# A fitted model's guesses for known or invented materials (not simulated directly)

- film of Zr3Au on 3C-SiC (100): ML-DFT-r2SCAN interfacial energy σ 1.40 J/m^2
- amorphous Ta55Ca34Zn11 oxide: ML-DFT-r2SCAN (remark: a learned potential made the glass) low-frequency dielectric constant 16.3
- Ca4Sb3Au14 (space group P-3m1), (0001) surface: ML-DFT-r2SCAN surface energy γ 0.53 J/m^2
- In0.1875Ga0.8125As0.3125P0.6875/AlGaP (Al fraction 0.8125) interface on a (110) GaP substrate: ML-HSE06 with spin–orbit coupling (remark: this method failed a lab check) conduction-band edge of Al0.8125Ga0.1875P above that of In0.1875Ga0.8125As0.3125P0.6875 -0.22 eV
- bcc molybdenum, single niobium impurity atom: ML-DFT-r2SCAN E_sol relative to the pure solute element -0.48 eV
- GdNbC2 (space group Pnma), neutral vacant C site (Va_C), in the carbon-rich limit: ML-DFT-r2SCAN ΔE_f 0.68 eV
- Rb2SrC2O6 (space group R-3m), neutral vacant O site (Va_O), in the oxygen-rich limit: ML-DFT-r2SCAN ΔE_f 4.93 eV
- GdAgO2 (space group R-3m): ML-DFT-r2SCAN ε(0) 11.1
- (100)-oriented half-Heusler ScRhTe surface, from the bulk band edges: ML-DFT-r2SCAN IP 3.66 eV
- (010)-oriented Bi4HgS2 surface (space group Cmcm): ML-DFT-r2SCAN surface energy γ 0.19 J/m^2
- film of LaRu2 on β-Ga2O3 (001): ML-DFT-r2SCAN interfacial energy σ -2.62 J/m^2
- Hg2TcF6 (space group P-1): ML-DFT-r2SCAN predicted band-gap energy 1.45 eV
- amorphous HfSiOxNy (Hf:Si = 71:29, O:N = 50:50): ML-r²SCAN with HSE06's shift (remark: a learned potential made the glass; this method failed a lab check) predicted Tauc optical gap 3.58 eV
- amorphous HfWAlSiOxNy (Hf:W:Al:Si = 47:20:18:15, O:N = 50:50): ML-r²SCAN with HSE06's shift (remark: a learned potential made the glass; this method failed a lab check) predicted Tauc optical gap 3.29 eV
- Li6MgTe4 (space group R-3m), temperature: 300: ML-r²SCAN+rVV10 isotopically pure average lattice thermal conductivity at 300 K (r2SCAN, BTE) 1.89 W/m-K
- C4H3O2N2I (space group C2/m): ML-r²SCAN+rVV10 B_0 15.7 GPa
- TiTe2/ML MoSSe (Se side down): ML-r²SCAN+rVV10 with HSE06 band edges (remark: this method failed a lab check) n-type barrier height 1.32 eV
- NaCrTe2 (space group P63/mmc), Te vacancy: ML-DD-RSH-CAM (remark: further charges may be stable) transition level ε(+/0) measured from the VBM 0.58 eV
- PbBi4Ge5O18 (space group P1): ML-DFT-HSE06 optical permittivity ε_opt 3.96
- BL V2Se: ML-r²SCAN+rVV10 (remark: this method failed a lab check) interfacial work of separation 0.489 J/m^2
- CeZr2Ti2In15Rh (space group P4/mmm): ML-DFT-r2SCAN plasma frequency ω_p 3.31 eV
- Ca15La32SnO64 (space group C2/m): ML-DFT-HSE06 predicted band-gap energy 3.15 eV
- CaTi0.75Ge0.25O3/La0.5Bi0.5GaO3 interface on a (001) SrTiO3 substrate: an ML model of a dielectric-dependent hybrid with spin–orbit coupling (remark: this method failed a lab check) conduction-band edge of La0.5Bi0.5GaO3 above that of CaTi0.75Ge0.25O3 0.82 eV
- In (101) contact on TaReSb (100) (F-43m): ML-r²SCAN+rVV10 with HSE06 band edges (remark: this method failed a lab check) n-type barrier height 0.45 eV
- crystalline MoTaN2 in contact with amorphous ZrO2, interfacial oxygen 4.5 nm⁻²: ML-DFT-r2SCAN (remark: a learned potential made the glass; this method failed a lab check) gate electrode EWF 4.54 eV
- Rh2MoPt9 (space group P4/mmm), (001) surface: ML-DFT-r2SCAN surface energy γ 2.00 J/m^2
- Fe (100)/ML HfS2: ML-r²SCAN+rVV10 with HSE06 band edges (remark: this method failed a lab check) n-type barrier height 0.37 eV
- P-3m1 MgBr2(0001) on R-3m KHoS2(0001): ML-r²SCAN+rVV10 with HSE06 band edges (remark: 4f levels left out) valence-band edge of MgBr2 above that of KHoS2 -5.22 eV
- Ca2NbVO6 (space group P-1): ML-DFT-HSE06 predicted band-gap energy 2.16 eV
- Mg7Cd3O10 (space group P4/mmm), Cl on O's site: ML-DFT-HSE06 (remark: further charges may be stable) transition level ε(+/0) measured from the VBM 2.28 eV
- AgScO2 (0001) on BaB2Se6 (001): ML-r²SCAN+rVV10 (remark: this method failed a lab check) separation work 0.87 J/m^2
- amorphous Fe75Al7Ni12Si6: ML-DFT-r2SCAN (remark: a learned potential made the glass) formation energy -0.01 eV per atom